Machine-learning estimates, not calculations

1. Si2N2O (No. 36), interstitial Cr (Cr_i) diffusion, orthorhombic, triply positive: ML-predicted r2SCAN meta-GGA migration barrier 0.7 eV
2. α-SnO, Zr–Zr complex (Zr_Sn–Zr_Sn): ML-predicted HSE06 hybrid DFT binding energy of the complex for Zr_Sn× + Zr_Sn× ⇌ (Zr_Sn-Zr_Sn)× (> 0 is attractive) 0.08 eV